| Crystal | Space group | Functional | C_abs/V of a small sphere in water (700–1350 nm) [μm²/μm³] |
|---|---|---|---|
| intermetallic Mg5ZnIn6Ag10 | C2/m | ML-r2SCAN meta-GGA | 2.55 |
| yttrium zinc silicide (Y2ZnSi3) | Fmmm | ML-r2SCAN meta-GGA | 4.71 |
| intermetallic Ca2Fe3 | Immm | ML-r2SCAN meta-GGA | 6.09 |
| strontium platinum fluoride (Sr3PtF) | C2/m | ML-r2SCAN meta-GGA | 10.3 |
| As4 Bi9 Mg6 Sb2 | C2/m | ML-r²SCAN+rVV10 | 4.03 |
| intermetallic Zr2Pt9Sn | P4/mmm | ML-r2SCAN meta-GGA | 2.20 |
| rubidium europium cobalt hydride (RbEuCoH6) | F-43m | ML-r2SCAN meta-GGA | 5.58 |
| Hf3 N4 S4 V5 | P4mm | ML-r2SCAN meta-GGA | 5.43 |
| intermetallic ScPd2Zn10 | Fmmm | ML-r2SCAN meta-GGA | 3.26 |
| intermetallic Ca2Cu7Al | P-4m2 | ML-r2SCAN meta-GGA | 2.77 |
| iridium vanadium oxide (IrV2O7) | C2/c | ML-r2SCAN meta-GGA | 9.0 |
| FeIn2 | C2/c | ML-r2SCAN meta-GGA | 3.70 |
| magnesium zinc aluminum germanide (MgZn2Al2Ge2) | P-3m1 | ML-r2SCAN meta-GGA | 2.81 |
| intermetallic La2Co5Zn12 | R-3m | ML-r2SCAN meta-GGA | 4.41 |
| intermetallic Hf6Ga2Ni11Pd2 | Pm | ML-r2SCAN meta-GGA | 4.40 |
| intermetallic Sc2Pt9Ga | P4/mmm | ML-r2SCAN meta-GGA | 4.25 |